Machine-learning estimates for materials that may not exist:

cobalt gallate (No. 164) | ML-r2SCAN+U | bulk modulus 142 GPa
Au2OAl (Fm-3m) | ML-r²SCAN | bulk modulus 161 GPa
MgTi$_{2}$CoIr$_{2}$Ga$_{2}$ (No. 115) | ML-r²SCAN | bulk modulus 177 GPa
MgHf$_{4}$C$_{3}$N$_{2}$ (No. 166) | ML-r²SCAN | bulk modulus 225 GPa
Mg$_{2}$Zr$_{6}$W$_{2}$C$_{4}$N$_{7}$ (No. 115) | ML-GGA-PBEsol | bulk modulus 262 GPa
Ag3GaP5 (Imm2) | ML-r²SCAN | bulk modulus 78 GPa
Cs$_{2}$K$_{2}$Sr$_{3}$Se$_{7}$ (No. 44) | ML-r2SCAN+rVV10 | bulk modulus 25.7 GPa
Hf2RuPt (Cmcm) | ML-r²SCAN | bulk modulus 193 GPa